Estimated by a model fitted to DFT

ML-HSE06 gives a hafnium vacancy beside copper replacing a hafnium atom in monoclinic HfO2 a reaction energy gain for Cu_Hf(-2) + v_Hf(-4) → Cu_Hf–v_Hf(-6) of -0.69 eV.

surrogate HSE06 gives a Pd atom occupying a Si site next to interstitial H in 4H-SiC a pair binding energy at total charge -2 of 0.51 eV.